Estimates, from a fitted model

For each compound: ML-estimated C_12 [GPa]; ML-estimated enthalpy of formation from the elements [eV/atom]; ML-estimated maximum zone-centre phonon frequency [cm⁻¹]; ML-estimated thermal conductivity [W/(m K)]; ML-estimated bulk modulus [GPa]
Ca0.025Sr0.475La0.5Ga0.04Fe0.96O3: 110 -2.58 650 4.48 152
Al2V: 90 -0.24 400 13.6 121
SmCoAl: 45 -0.41 310 7.6 77
Co12SrO19: 140 -1.40 690 8.3 212
Au3Ba: 59 -0.49 140 17.9 63
YSr3AsS3 [P6_3/mmc, #194]: 24 -2.16 260 2.32 54
Gd2Pd2O7: 130 -2.11 650 5.3 193
Zr2.96Sn1.04: 63 -0.48 220 10.4 102
Fe2.925Ca0.081Mg0.0635Mn0.0055Al1.9Si3O12: 110 -2.76 1000 4.32 178
GeO: 45 -1.41 570 6.4 39.6
MnAl8La2 [P4/mmm]: 41 -0.38 350 14.4 79
Se0.71Ga0.29: 5.0 -0.53 300 1.20 26.2
CaBr2O6: 19 -0.78 840 1.96 30.0
Cs0.95Rb0.05Cl: 9 -2.30 110 0.75 18.0
RuTa2: 200 -0.33 230 26.2 248
Co4NiSmGe2: 110 -0.42 300 11.8 146
TiB1.773O0.197: 110 -1.23 920 55 239
IrVNb: 170 -0.40 310 12.4 262
PbY: 42 -0.68 140 22.8 60
Mn4Ge7: 41 -0.09 270 7.9 91
GaAgSeS: 50 -0.57 350 0.81 58
YbGe5Co: 44 -0.35 280 11.6 93
Zn4B6Se0.96Ir0.04O12: 140 -2.36 1100 10.4 184
FeGaLa: 28 -0.40 240 2.65 64
CuBi0.88Pb0.12TeO: 49 -0.63 410 0.77 68
Li0.2Ag0.8YF4: 65 -3.43 500 1.33 86
molybdenum(II) oxide (MoO): 160 -1.40 430 27.9 228
BeMgClF3: 33 -3.28 880 3.88 56
V2SiSnO9: 47 -2.39 1100 4.58 57
ReH4: 30 0.14 2100 14.7 58
As0.75Ta0.25: 63 -0.42 280 7.8 128
ordered Sr1.5Ca0.5Sn: 19 -0.70 170 0.97 30.5